Surrogate-model predictions

film of VTc (110) on Ba$_{2}$BiSbO$_{6}$ (11-20); ML-predicted r2SCAN+rVV10 (remark: this method failed a lab check: work of separation); interfacial work of separation 2.97 J m-2
film of VTc (111) on FeNi$_{3}$ (111); ML-predicted r2SCAN+rVV10; interfacial work of separation 4.63 J m-2
film of CoPt (101) on LuIr$_{2}$ (100); ML-predicted r2SCAN+rVV10; interfacial work of separation 3.57 J m-2
Pnma Nb2C(100) on P42/mmc PtS(112); ML-predicted r2SCAN+rVV10 (remark: this method failed a lab check: work of separation); interfacial work of separation 3.51 J m-2
P63/mmc MoSe2(0001) on Fm-3m K2PtCl6(111); ML-predicted r2SCAN+rVV10; interfacial work of separation 0.26 J m-2
film of rhombohedral MoS$_{2}$ (0001) on SrSnO$_{3}$ (001); ML-predicted r2SCAN+rVV10; interfacial work of separation 0.42 J m-2
film of Cs (110) on TaN (10-10) (P-6m2); ML-predicted r2SCAN+rVV10; interfacial work of separation 1.12 J m-2
film of BaPd (010) on Ru (0001); ML-predicted r2SCAN+rVV10; interfacial work of separation 1.95 J m-2